Machine-learning estimates, not calculations

* Sc<sub>3</sub>InN (100) (Pm-3m) grown on Sn (110) (I4<sub>1</sub>/amd): ML-r²SCAN+rVV10 work of separation 2.08 J/m2
* GeS (100) (Pnma) grown on SrGeTeO<sub>6</sub> (11-20) (P312): ML-r²SCAN+rVV10 work of separation 1.12 J/m2
* KNdS<sub>2</sub> (0001) (R-3m) grown on Li<sub>2</sub>CeN<sub>2</sub> (0001) (P-3m1): ML-r²SCAN+rVV10 work of separation 0.37 J/m2
* MoN (11-20) (P6<sub>3</sub>mc) grown on TiSb<sub>2</sub> (112) (I4/mcm): ML-r²SCAN+rVV10 work of separation 2.66 J/m2
* Nb<sub>2</sub>AlC (0001) (P6<sub>3</sub>/mmc) grown on LuIr<sub>2</sub> (111) (Fd-3m): ML-r²SCAN+rVV10 work of separation 5.91 J/m2
* TiRu (100) (Pm-3m) grown on Mg<sub>2</sub>SiO<sub>4</sub> (100) (Pnma): ML-r²SCAN+rVV10 (remark: this method failed a lab check: work of separation) work of separation 1.55 J/m2
* I4/mmm Ba2PbO4(001) on Fm-3m CaO(100): ML-r²SCAN+rVV10 work of separation 0.64 J/m2
* Ta<sub>2</sub>AlC (0001) (P6<sub>3</sub>/mmc) grown on CoB (001) (Pnma): ML-r²SCAN+rVV10 work of separation 6.72 J/m2
* B-terminated MgB<sub>2</sub> (10−14) (aluminium diboride structure)/Tl (0001) interface: ML-r²SCAN+rVV10 (remark: this method has passed no lab check, and failed one on pairs that react) work of separation 1.13 J/m2
* Bi<sub>2</sub>In<sub>4</sub>S<sub>9</sub> (001) (P2<sub>1</sub>/m) grown on Sb<sub>2</sub>Se<sub>3</sub> (100) (Pnma): ML-r²SCAN+rVV10 work of separation 0.48 J/m2
* NiSi<sub>2</sub> (111) (fluorite structure)/Bi (0001) interface: ML-r²SCAN+rVV10 (remark: this method has passed no lab check, and failed one on pairs that react) work of separation 0.64 J/m2
* Hf<sub>2</sub>Si (101) (I4/mcm) grown on ZrMo<sub>2</sub> (100) (Fd-3m): ML-r²SCAN+rVV10 work of separation 4.23 J/m2
* TaAs<sub>2</sub> (20-1) (C2/m) grown on La<sub>2</sub>Si<sub>2</sub>O<sub>7</sub> (001) (P2<sub>1</sub>/c): ML-r²SCAN+rVV10 (remark: this method failed a lab check: work of separation) work of separation 0.73 J/m2
* C2/m Pt3Si(110) on P3221 SiO2(10-10): ML-r²SCAN+rVV10 (remark: this method failed a lab check: work of separation) work of separation 2.6 J/m2
* Fm-3m TaN(100) on Pbam Y4C5(010): ML-r²SCAN+rVV10 work of separation 2.64 J/m2
* Mo<sub>2</sub>GaC (0001) (P6<sub>3</sub>/mmc) grown on PbF<sub>2</sub> (111) (Fm-3m): ML-r²SCAN+rVV10 (remark: this method failed a lab check: work of separation) work of separation 1.23 J/m2
* ScPt<sub>3</sub> (111) (Pm-3m) grown on NbPd<sub>3</sub> (112) (I4/mmm): ML-r²SCAN+rVV10 work of separation 4.43 J/m2
* TbHg (100) (Pm-3m) grown on SrHBr (001) (P4/nmm): ML-r²SCAN+rVV10 (remark: this method failed a lab check: work of separation) work of separation 0.55 J/m2
* Fm-3m Al(111) on R-3c Cr2O3(0001): ML-r²SCAN+rVV10 (remark: this method failed a lab check: work of separation) work of separation 2.75 J/m2
* Ir<sub>3</sub>Ge<sub>7</sub> (110) (Im-3m) grown on Mo<sub>5</sub>Ge<sub>3</sub> (110) (I4/mcm): ML-r²SCAN+rVV10 work of separation 3.25 J/m2
* P63/mmc Mg(10-10) on P6/mmm LaCu2(10-11): ML-r²SCAN+rVV10 work of separation 1.76 J/m2
* TiSi<sub>2</sub> (010) (Cmcm) grown on CsPbCl<sub>3</sub> (100) (Pm-3m): ML-r²SCAN+rVV10 (remark: this method failed a lab check: work of separation) work of separation 1.17 J/m2
* I4/mmm TiGa3(112) on Fm-3m HfB12(100): ML-r²SCAN+rVV10 work of separation 3.25 J/m2
* HfO<sub>2</sub> (111) (Fm-3m) grown on CaSO<sub>4</sub> (001) (Cmcm): ML-r²SCAN+rVV10 work of separation 0.78 J/m2